Surrogate-model predictions

| Formula | Theory | Work of separation per unit area [J m⁻²] |
|---|---|---|
| P4/mbm Nb3Si2(100) on P6222 NbGe2(10-10) | ML-estimated r2SCAN+rVV10 | 3.7 |
| hexagonal Si₃N₄ (0001) on cubic BaF₂ (111) | ML-estimated r2SCAN+rVV10 | 2.1 |
| I4mm BaSrTi2O6(100) [perovskite (110)] on P42/mnm SnO2(100) | ML-estimated r2SCAN+rVV10 | 1.8 |
| trigonal NiTe₂ (0001) on face-centered cubic Pb (111) | ML-estimated r2SCAN+rVV10 | 0.8 |